Output of a DFT surrogate (not first-principles results):

| compound | method | remark | electron barrier [eV] |
|---|---|---|---|
| Ta3Al2C(100) contact to ZnGa2Se4(001) | ML-r²SCAN+rVV10 with HSE06 band edges | this method failed a lab check | 0.99 |